# Approximate values from a learned model for real and hypothetical materials (not simulated directly)

- (111)-oriented intermetallic Fe4Cu surface (Fmmm): ML-r2SCAN surface energy γ 2.33 J/m2
- MnFePo2 (Pccm): ML-r2SCAN+rVV10 K_0 21.4 GPa
- Cs2Y2SnS6 (cesium yttrium tin sulfide) (C2/m): ML-r2SCAN+rVV10 predicted E_g 1.78 eV
- LaY15Sc4 (P4/mmm): ML-r2SCAN predicted E_g 0.00 eV
- WSb2 (tungsten antimonide) (P6222): ML-r2SCAN mean linear CTE at 300 K 8.8 ppm/°C
- Pt6IrIn2 (P-62m): ML-r2SCAN free-carrier plasma frequency 3.61 eV
- LaMoO4 (lanthanum molybdenum oxide) (I41/a): ML-r2SCAN+U electron effective mass 3.3 m_0
- AlAs0.375P0.625/Al0.5Ga0.5As on InP(001): ML-HSE06 + spin-orbit coupling (remark: this method failed a lab check) VBM of AlAs0.375P0.625 relative to Al0.5Ga0.5As -0.41 eV
- Mg3Ni2Se3S2O15 (Pnma), temperature: 300: ML-r2SCAN+rVV10 lattice contribution to the thermal conductivity at 300 K (directional average, single isotope per element, r2SCAN + BTE) 2.94 W m⁻¹ K⁻¹
- ordered InSb0.5P0.5 (R3m): ML-r2SCAN predicted E_g 0.00 eV
- La15Ce6Ta3Ti3N32 (P-3): ML-r2SCAN E_form -1.63 eV/atom
- FePuN2 (iron plutonium nitride) (I-42d): ML-r2SCANh total (electronic + ionic) dielectric constant 26.9
- Sc3Li3SnS8 (scandium lithium tin sulfide) (P-1): ML-HSE06 predicted E_g 1.80 eV
- ZnBe2O3 (zinc beryllium oxide) (Cmc21): ML-r2SCAN+rVV10 hole effective mass 1.95 m_0
- ordered Sn0.75Ge0.25S2 (Cmmm), temperature: 300: ML-r2SCAN lattice contribution to the thermal conductivity at 300 K (directional average, single isotope per element, r2SCAN + BTE) 8.0 W m⁻¹ K⁻¹
- Ca5Lu2O8 (Immm): ML-r2SCAN high-frequency dielectric constant ε_∞ (r2SCAN) 3.60
- CaCo2O4 (calcium cobalt oxide) (P-3c1): ML-r2SCAN+U K_0 181 GPa
- R-3m LaCuO2(01-12) on I-4 Hg2GeSe4(001): ML-r2SCAN+rVV10 with HSE06 band edges VBM of LaCuO2 relative to Hg2GeSe4 -0.35 eV
- Zn3Se2Cl10O6 (R-3m), temperature: 300: ML-r2SCAN+D4 lattice contribution to the thermal conductivity at 300 K (directional average, single isotope per element, r2SCAN + BTE) 0.70 W m⁻¹ K⁻¹
- Si-Sc-O-N glass (cation ratio Si:Sc = 69:31, N/(N+O) = 0.23): an ML model of a learned potential density (d) 2.85 g/cm3
- Zn(0001)–B-terminated TaB2(0001) (aluminium diboride type) interface: ML-r2SCAN+rVV10 (remark: this method failed a lab check) interface separation energy 1.53 J/m2
- Er2Sn2O7 pyrochlore: ML-r2SCAN and HSE06 ion-clamped dielectric constant 3.83
- (10-11)-oriented intermetallic Na5CuAg8W surface (P-6m2): ML-r2SCAN vacuum work function 3.04 eV
- YHfGa4CuAu (P4mm): ML-r2SCAN E_form -0.49 eV/atom